Estimated by a model fitted to DFT

Q: What does ML-predicted r2SCAN+rVV10 give for I41md NbAs(001) on Cmcm DyCl3(001) (remark: this method failed a lab check: work of separation)?
A: The separation work is 1.11 J m-2.

Task: estimate the ML-predicted r2SCAN+rVV10 result for a film of β-PbF2 (110) on pyrite-type PtAs2 (110).
Answer: separation work 0.56 J m-2

Task: estimate the ML-predicted r2SCAN+rVV10 result for Fm-3m MgO(100) on P4/nmm PbBrF(001).
Answer: separation work 0.32 J m-2

Q: What does ML-predicted r2SCAN+rVV10 give for Ga(010) on V-ended SrVO3(001) (cubic perovskite structure) (remark: this method has passed no lab check, and failed one on pairs that react)?
A: The ideal work of separation (W_sep) is 0.9 J m-2.

Task: estimate the ML-predicted r2SCAN+rVV10 result for a film of cubic Ta3Al2C (110) on C40 TaGe2 (10-10).
Answer: separation work 3.71 J m-2

Q: What does ML-predicted r2SCAN+rVV10 give for a film of tetragonal NbAs (001) on orthorhombic CaTiO3 (010) (remark: this method failed a lab check: work of separation)?
A: The separation work is 2.75 J m-2.

Task: estimate the ML-predicted r2SCAN+rVV10 result for Mo(110) on Si-ended La2SiO5(010) (X1 oxyorthosilicate structure) (remark: this method failed a lab check: a work of adhesion's change between two substrates).
Answer: ideal work of separation (W_sep) 1.35 J m-2

Task: estimate the ML-predicted r2SCAN+rVV10 result for a film of cubic CoAl (110) on hexagonal LaGa2 (10-11).
Answer: separation work 2.58 J m-2

Q: What does ML-predicted r2SCAN+rVV10 give for a film of C15 NdMg2 (111) on tetragonal HfO2 (101) (remark: this method failed a lab check: work of separation)?
A: The separation work is 1.53 J m-2.

Task: estimate the ML-predicted r2SCAN+rVV10 result for a film of monoclinic Ta2O5 (100) on rhombohedral RbTbS2 (10-14).
Answer: separation work 0.65 J m-2

Task: estimate the ML-predicted r2SCAN+rVV10 result for a film of D88 Ti5Si3 (10-10) on cubic ThN (100).
Answer: separation work 2.85 J m-2

Task: estimate the ML-predicted r2SCAN+rVV10 result for P21/m Ta2Se3(10-1) on Pa-3 PdSb2(100).
Answer: separation work 0.53 J m-2

Q: What does ML-predicted r2SCAN+rVV10 give for a film of orthorhombic Ti6Ge5 (110) on cubic Laves phase YPt2 (111)?
A: The separation work is 3.67 J m-2.

Task: estimate the ML-predicted r2SCAN+rVV10 result for a film of tetragonal Sn (101) on orthorhombic TiGe2 (001).
Answer: separation work 1.55 J m-2

Q: What does ML-predicted r2SCAN+rVV10 give for In (101)/C (0001) (graphite type) (remark: this method failed its lab check)?
A: The ideal work of separation (W_sep) is 0.25 J m-2.

Q: What does ML-predicted r2SCAN+rVV10 give for a film of tetragonal MgSiAs2 (100) on orthorhombic AlGaN2 (010) [wurtzite (10-10)]?
A: The separation work is 1.58 J m-2.

Q: What does ML-predicted r2SCAN+rVV10 give for Ir (111)/Mg-terminated cubic perovskite-structured KMgF3 (001) (remark: this method failed a lab check: a work of adhesion's change between two substrates)?
A: The ideal work of separation (W_sep) is 0.57 J m-2.

Task: estimate the ML-predicted r2SCAN+rVV10 result for a film of L12 NbRh3 (100) on cubic ZnS (100) (remark: this method failed a lab check: work of separation).
Answer: separation work 2.71 J m-2

Q: What does ML-predicted r2SCAN+rVV10 give for I-42m Cu2CdGeSe4(103) on Fd-3m Ge(110)?
A: The separation work is 1.23 J m-2.

Task: estimate the ML-predicted r2SCAN+rVV10 result for a film of cubic YH2 (111) on tetragonal Hf5Te4 (110).
Answer: separation work 1.11 J m-2

Q: What does ML-predicted r2SCAN+rVV10 give for a film of orthorhombic Pt3Ge2 (101) on trigonal Tm2O2S (01-11) (remark: this method failed a lab check: work of separation)?
A: The separation work is 1.06 J m-2.

Q: What does ML-predicted r2SCAN+rVV10 give for a film of tetragonal TiAl (001) on monoclinic TaSe3 (001)?
A: The separation work is 3.38 J m-2.

Task: estimate the ML-predicted r2SCAN+rVV10 result for a film of cubic Laves phase PrPt2 (100) on cubic LaPb3 (100).
Answer: separation work 2.16 J m-2

Task: estimate the ML-predicted r2SCAN+rVV10 result for Pm-3m CoGa(110) on Fm-3m RbCl(100) (remark: this method failed a lab check: work of separation).
Answer: separation work 0.3 J m-2